At the ML-r²SCAN+rVV10 with HSE06 band edges level, Na(110) on NaCl(110) (rock salt structure) shows an electron Schottky barrier of 1.21 eV. According to ML-r²SCAN+U, Sr2FeO4I (Pbcm) (at 300 K) has a κL (isotopically pure) of 2.00 W m⁻¹ K⁻¹. At the ML-GGA-PBEsol level, Co4 Mn1 Si6 (I-42m) shows an electrical resistivity at 300 K of 52 micro-ohm cm. According to ML-HSE, Dy2Cu2SO3 (P-31c) has a high-frequency dielectric constant of 5.18. At the ML-r²SCAN level, non-crystalline (TiO2)0.942(La2O3)0.058 (remark: a learned potential made the glass) shows a static dielectric constant of 31.7. At the ML-r²SCAN with HSE06 band edges level, Ho_Ca in calcium magnesium silicide (Pnma) (remark: further charges may be stable; 4f levels left out) shows a charge-state transition level (1+/0) referenced to the VBM of 0.28 eV. At the ML-r²SCAN+rVV10 with HSE06 band edges level, a film of ZnCN2 (110) (I-42d) on LiCl (100) (Fm-3m) shows a valence-band edge of ZnCN2 above that of LiCl of 0.78 eV. According to ML-HSE, As_In in As1 In6 P5 (P31m) (remark: further charges may be stable) has a charge-state transition level (1+/0) referenced to the VBM of 0.88 eV.